At the ML-r2SCAN+rVV10 level, K3YAc2S6 in C2/m shows a ΔHf (incl. SOC) of -2.2 eV atom⁻¹.